Compound & Space group & Theory & Static k value \\
\hline
La$_3$Ga$_5$O$_{12}$ & Ia$\bar{3}$d & ML-DFT (r2SCAN) & 13.7 \\